A fitted model's guesses for materials that may not exist

According to ML-r2SCAN meta-GGA, the (01-11) trigonal Al2Co3Cu3B2 surface (P-3m1) has an E_surf of 2.0 J m-2.
According to ML-r2SCAN meta-GGA, the (211) tetragonal SnCo2P4 surface (I4/mmm) has an E_surf of 0.8 J m-2.
According to ML-r2SCAN meta-GGA, the (221) tetragonal Hf2OsB2 surface (P4/mbm) has an E_surf of 3.2 J m-2.
At the ML-r2SCAN meta-GGA level, the (010) surface of BaGe2O5 (P21/c) shows an E_surf of 0.6 J m-2.
According to ML-r2SCAN meta-GGA, the (21-30) hexagonal Zn2InScO5 surface (P6_3/mmc) has an E_surf of 1.2 J m-2.
According to ML-r²SCAN+U+rVV10, the (010) surface of KCuO2 (Pmmn) has an E_surf of 0.4 J m-2.
At the ML-r2SCAN meta-GGA level, the (30-31) hexagonal MgCo2Al9 surface (P6/mmm) shows an E_surf of 1.4 J m-2.
At the ML-r2SCAN meta-GGA level, the (11-20) trigonal Sc9Ga3O2 surface (P-3m1) shows an E_surf of 1.4 J m-2.
At the ML-r2SCAN meta-GGA level, the (010) orthorhombic Co4NiB surface (Cmcm) shows an E_surf of 2.4 J m-2.
According to ML-r2SCAN meta-GGA, the (20-1) surface of Na2ZnSbH (P21/m) has an E_surf of 0.4 J m-2.
According to ML-r²SCAN+rVV10, the (112) triclinic Ba3Sb6MoP8 surface (P1) has an E_surf of 0.5 J m-2.
At the ML-r2SCAN meta-GGA level, the (100) monoclinic Sc4BN5 surface (P2_1) shows an E_surf of 1.3 J m-2.
According to ML-r2SCAN meta-GGA, the (510) monoclinic HfCo2Cu3Te8 surface (C2/c) has an E_surf of 0.4 J m-2.
At the ML-r²SCAN+rVV10 level, the (0001) surface of Al4Ga14Sb7P11 (P-6m2) shows an E_surf of 1.0 J m-2.
According to ML-r2SCAN meta-GGA, the (107) surface of Sc2MnCuC (P4/mmm) has an E_surf of 1.8 J m-2.
At the ML-r2SCAN meta-GGA level, the (01-12) trigonal NiTa2Se6 surface (P-3m1) shows an E_surf of 0.2 J m-2.
At the ML-r2SCAN meta-GGA level, the (100) tetragonal Y3Ni4B4C3 surface (I4/mmm) shows an E_surf of 2.1 J m-2.
According to ML-r2SCAN meta-GGA, the (111) cubic Te3CoN surface (Pm-3m) has an E_surf of 0.1 J m-2.
According to ML-r2SCAN meta-GGA, the (213) surface of C11H19Cl4N3O2Sn (P-1) has an E_surf of 0.1 J m-2.
According to ML-r2SCAN meta-GGA, the (30-31) hexagonal GdPd2Sn3 surface (P6/mmm) has an E_surf of 0.8 J m-2.
According to ML-r2SCAN meta-GGA, the (120) orthorhombic LuSb(P2O7)2 surface (Pna2_1) has an E_surf of 1.1 J m-2.
At the ML-r2SCAN meta-GGA level, the (20-1) surface of La6Ir3Se (P21/m) shows an E_surf of 0.6 J m-2.
At the ML-r2SCAN meta-GGA level, the (11-1) monoclinic TbMo2SbO9 surface (C2/c) shows an E_surf of 0.5 J m-2.
At the ML-r2SCAN meta-GGA level, the (10-3) monoclinic Be3GePN5 surface (C2) shows an E_surf of 2.6 J m-2.